Estimated by a model fitted to DFT

Calculations on Fm-3m Cs2ZrCl6(110) on Pnma ScAlO3(100) with ML-r2SCAN+rVV10 yield a work per unit area to separate the interface into two free surfaces of 0.44 J m-2.
With ML-r2SCAN+rVV10, we obtain for orthorhombic BaZnOS(110) on a cubic CsBr(110) substrate a work per unit area to separate the interface into two free surfaces of 0.62 J m-2.